CuPd (110)/Nb-terminated NbB2 (0001) (aluminium diboride structure) stack; ML-r2SCAN+rVV10 (remark: this method failed a lab check); work of separation 4.78 J/m^2
Pt(111) on Ti-ended TiB2(0001) (aluminium diboride structure); ML-r2SCAN+rVV10 (remark: this method failed a lab check); work of separation 6.21 J/m^2
Ag(001) on HfSi(111) (FeB structure); ML-r2SCAN+rVV10 (remark: this method failed a lab check); work of separation 2.18 J/m^2
Bi (0001)/MoO3 (100) (molybdite structure) stack; ML-r2SCAN+rVV10 (remark: this method failed a lab check); work of separation 0.42 J/m^2
Ni (001)/WB (112) (α-MoB structure) stack; ML-r2SCAN+rVV10 (remark: this method failed a lab check); work of separation 4.70 J/m^2
Ag (111)/Y-terminated YB2 (11−21) (aluminium diboride structure) stack; ML-r2SCAN+rVV10 (remark: this method failed a lab check); work of separation 1.89 J/m^2
Ni(001) on MgO(001) (rock salt structure); ML-r2SCAN+rVV10 (remark: this method failed a lab check); work of separation 1.09 J/m^2
Sn (100)/BaO (110) (rock salt structure) stack; ML-r2SCAN+rVV10 (remark: this method failed a lab check); work of separation 1.12 J/m^2
Cr (110)/LiTaO3 (10−10) (lithium niobate structure) stack; ML-r2SCAN+rVV10 (remark: this method failed a lab check); work of separation 1.78 J/m^2
RuAl (110)/NiSi2 (111) (fluorite structure) stack; ML-r2SCAN+rVV10 (remark: this method failed a lab check); work of separation 3.46 J/m^2
Au (111)/CaF2 (111) (fluorite structure) stack; ML-r2SCAN+rVV10 (remark: this method failed a lab check); work of separation 0.41 J/m^2
Ru(0001) on CaWO4(001) (scheelite structure); ML-r2SCAN+rVV10 (remark: this method failed a lab check); work of separation 0.97 J/m^2
W (110)/Li-terminated LiAlO2 (101) (γ-LiAlO2 structure) stack; ML-r2SCAN+rVV10 (remark: this method failed a lab check); work of separation 1.10 J/m^2
Fe (110)/TaSi2 (11−21) (C40 structure) stack; ML-r2SCAN+rVV10 (remark: this method failed a lab check); work of separation 4.23 J/m^2
Pd (111)/Al-terminated Nb2AlC (0001) (211 MAX structure) stack; ML-r2SCAN+rVV10 (remark: this method failed a lab check); work of separation 4.76 J/m^2
Fe (110)/LaOCl (001) (matlockite structure) stack; ML-r2SCAN+rVV10 (remark: this method failed a lab check); work of separation 0.65 J/m^2
Ni (111)/SiC (11−20) (4H structure) stack; ML-r2SCAN+rVV10 (remark: this method failed a lab check); work of separation 3.38 J/m^2
W (110)/TaB (111) (CrB structure) stack; ML-r2SCAN+rVV10 (remark: this method failed a lab check); work of separation 5.49 J/m^2
Al3Sc(111) on Ta2O5(110) (B-type pentoxide structure); ML-r2SCAN+rVV10 (remark: this method failed a lab check); work of separation 1.23 J/m^2
Bi (0001)/Hf-terminated SrHfO3 (010) (orthorhombic perovskite structure) stack; ML-r2SCAN+rVV10 (remark: this method failed a lab check); work of separation 0.44 J/m^2
TiN (001)/LaOBr (001) (matlockite structure) stack; ML-r2SCAN+rVV10 (remark: this method failed a lab check); work of separation 0.32 J/m^2
Cu (111)/CaF2 (110) (fluorite structure) stack; ML-r2SCAN+rVV10 (remark: this method failed a lab check); work of separation 0.48 J/m^2
Pb(111) on C-ended Ti3AlC(111) (antiperovskite structure); ML-r2SCAN+rVV10 (remark: this method failed a lab check); work of separation 1.73 J/m^2
Pd (111)/TiAl-terminated Ti3AlC (111) (antiperovskite structure) stack; ML-r2SCAN+rVV10 (remark: this method failed a lab check); work of separation 5.51 J/m^2